Throughout this document, values are a machine-learned model's estimates of what the named functional would produce, not calculations or measurements. Some random noise has been added.

For the pair binding energy (energy of the isolated neutral defects minus that of the neutral pair) of a complex of Ru at an interstitial site and an extra Sc atom between lattice sites at nearest-neighbour separation in HfO2 (P21/c), ML-estimated HSE06 yields 0.16 eV.
We consider interstitial Li with the Zr interstitial as its nearest neighbour in cubic BN, for which the ML-estimated HSE06 pair binding energy (energy of the isolated neutral defects minus that of the neutral pair) is 0.7 eV.
For a system consisting of one Pd atom in place of a host Hf atom immediately neighbouring Hf at an interstitial site in monoclinic HfO2, the ML-estimated HSE06 pair binding strength (energy by which the neutral pair lies below its separate neutral constituents) is about 8.9 eV.
The entry for Sb at a site normally held by Te and As on the Te sublattice in adjacent positions in the ZnTe (F-43m) lattice records the ML-estimated HSE06 binding energy (cost of moving the two defects far apart, all species neutral) as 0.14 eV.
Based on ML-estimated HSE06, the binding energy (drop in energy from two distant neutral defects to one neutral pair) for an adsorbed Mn atom immediately neighbouring the Ti-on-Mo substitution in monolayer MoS2 is estimated at 2.51 eV.
Density functional theory with ML-estimated HSE06 puts the pair binding energy (energy of the isolated neutral defects minus that of the neutral pair) for a complex of a single Y atom replacing In and an extra Na atom between lattice sites at nearest-neighbour separation in InP (F-43m) at 0.84 eV.
Within ML-estimated HSE06, the defect-pair binding energy for substitutional Se on the As site paired with the N_As substitutional defect at nearest-neighbour distance in BAs (F-43m) (remark: all defects neutral) comes to about 1.02 eV.
The entry for the first-neighbour pair formed by the Te_O substitutional defect and Ni at a site normally held by Be in BeO (P63mc) records the ML-estimated HSE06 complex binding energy (sum of the two neutral formation energies minus that of the neutral pair) as about 2.30 eV.
System: one Fe atom in an interstitial position next to the Nb_Ga substitutional defect in GaP (F-43m); functional: ML-estimated HSE06; defect-pair binding energy (all species neutral, positive for attraction): 1.6 eV.
The ML-estimated HSE06 number for the pair stabilization energy (energy saved by combining two neutral defects into a neutral complex) of an extra Na atom between lattice sites directly beside one Sc atom in place of a host Zn atom in zinc-blende ZnSe is about 0.8 eV.
Applied to a pair of adjacent defects in MgO (Fm-3m) comprising substitutional Sb on the O site and an extra Fe atom between lattice sites, ML-estimated HSE06 gives the pair binding energy (neutral charge states, negative if unbound) as about 6.0 eV.
